Calculated results with some random noise added

According to approximate HSE06, the Ca_Al–C_O center in α-Al₂O₃ (remark: C_O–Ca_Al(+5) may not be converged; C_O(+6) may not be converged) has an Eb (positive means attraction) for C_O (q = +6) + Ca_Al (q = -1) ⇌ (C_O–Ca_Al) (q = +5) of 5.28 eV.
According to approximate HSE06, a vacancy of O next to interstitial H in alpha-quartz GeO2 (P3121) has an Eb (positive means attraction) for Fermi level in the middle of the gap of 0.4 eV.
According to approximate HSE06, Al on Hf's site next to La on Hf's site in monoclinic HfO2 (P21/c) (remark: the host may rearrange around Al_Hf–La_Hf(+1); a lower state of Al_Hf–La_Hf(+1) may be missing; the host may rearrange around Al_Hf(+1)) has an Eb (positive means attraction) for Al_Hf (q = +1) + La_Hf (q = 0) ⇌ (Al_Hf–La_Hf) (q = +1) of 2.21 eV.
According to approximate HSE06, the Zn_Ga–Sc_Ga center in GaN has an Eb (positive means attraction) for Sc_Ga (q = 0) + Zn_Ga (q = 0) ⇌ (Sc_Ga–Zn_Ga) (q = 0) of 0.22 eV.
According to approximate HSE06, the Ti_Hf–F_O center in ordered Hf₀.₅Zr₀.₅O₂ (Pc) (compositionally ordered alloy) has an Eb (positive means attraction) for F_O (q = +1) + Ti_Hf (q = -2) ⇌ (F_O–Ti_Hf) (q = -1) of 0.58 eV.
At the approximate HSE06 level, the P_Si–Mg_Si center in alpha-quartz SiO₂ (remark: the host may rearrange around Mg_Si–P_Si(+1); the host may rearrange around Mg_Si(0)) shows an Eb (positive means attraction) for Mg_Si (q = 0) + P_Si (q = +1) ⇌ (Mg_Si–P_Si) (q = +1) of 0.82 eV.
At the approximate HSE06 level, As on Si's site next to Sn on Si's site in diamond cubic Si (Fd-3m) shows an Eb (positive means attraction) for neutral pair from neutral constituents of 0.18 eV.
According to approximate HSE06, Sb on Si's site next to interstitial O in zinc-blende SiGe (F-43m) (an ordered alloy) has an Eb (positive means attraction) for Sb_Si (q = +1) + Oᵢ (q = 0) ⇌ (Sb_Si–Oᵢ) (q = +1) of 0.03 eV.
According to approximate HSE06, C on N's site next to N on O's site in Si2N2O (Cmc21) has an Eb (positive means attraction) for C_N (q = 0) + N_O (q = +1) ⇌ (C_N–N_O) (q = +1) of 0.54 eV.
At the approximate HSE06 level, the Y_Ti–Y_Ti center in anatase (TiO₂) (remark: the host may rearrange around Y_Ti–Y_Ti(+2); the host may rearrange around Y_Ti(+1)) shows an Eb (positive means attraction) for Y_Ti (q = +1) + Y_Ti (q = +1) ⇌ (Y_Ti–Y_Ti) (q = +2) of 0.29 eV.
At the approximate HSE06 level, C on Si's site next to Si on C's site in 4H-SiC (P63mc) shows an Eb (positive means attraction) for C_Si (q = 0) + Si_C (q = +1) ⇌ (C_Si–Si_C) (q = +1) of 2.7 eV.
According to approximate HSE06, Mo on In's site next to N on O's site in bixbyite In2O3 (Ia-3) (remark: the host may rearrange around Mo_In–N_O(+4)) has an Eb (positive means attraction) for Mo_In (q = +3) + N_O (q = +1) ⇌ (Mo_In–N_O) (q = +4) of 0.21 eV.